All values below are estimates from a machine-learned model of what the named method would give, not calculations or measurements. Some random noise has been added.

For reference, the estimated HSE binding energy of the complex (positive means attraction) for neutral defects for C in an interstitial position next to Ti-site Na in anatase TiO₂ (No. 141) is 4.2 eV.
When Ti on Zn's site next to interstitial Na in wurtzite ZnO (P63mc) is treated with estimated HSE, the binding energy (positive if they attract) (between neutral defects) is 0.30 eV.
For the Sb–Mn complex (Sb_O–Mnᵢ) in ceria (ceric oxide) (Fm-3m), the estimated HSE E_bind (neutral pair from neutral constituents, isolated defects minus complex) is 1.9 eV.
Applied to an interstitial W atom adjacent to an interstitial Ag atom in alpha-gallium nitride, estimated HSE gives the association energy for neutral defects (energy cost of separating the pair) as about 1.9 eV.
The estimated HSE functional places the binding energy (energy released on pairing) for neutral defects for the Cl-vacancy pair (Cl_{S}–V_{Mo}) in 2H-MoS₂ at 2.1 eV.
Property: pairwise binding energy; system: an adsorbed Ti atom adjacent to an added Co atom on top of the layer in MoSe<sub>2</sub> monolayer (remark: all defects neutral); estimated HSE value: 2.03 eV.
Note that the estimated HSE E_bind (neutral defects, energy cost of separating the pair) for the Mg(Zn)–Bi(Se) pair in cubic ZnSe is 0.0 eV.
